Machine-learning estimates for materials that may not exist (not simulated directly):

Compound & Space group & Functional & Remark & Result \\
\hline
hexagonal Lu$_5$Ge$_3$ (lutetium germanide) & #193 & ML-r²SCAN & - & predicted bandgap 0.0 eV \\
Ba1 Ni1 O2 & No. 62 & ML-r²SCAN & - & bulk modulus B 74 GPa \\
rhombohedral Hf$_6$Ti$_2$SiGeC$_6$ & #166 & ML-r²SCAN & - & plasma frequency 3.6 eV \\
Pd (111) bonded to Ca-terminated CaZrO$_3$ (010) & - & ML-r2SCAN+rVV10 & this method failed a lab check & ideal work of separation 1.3 J/m^2 \\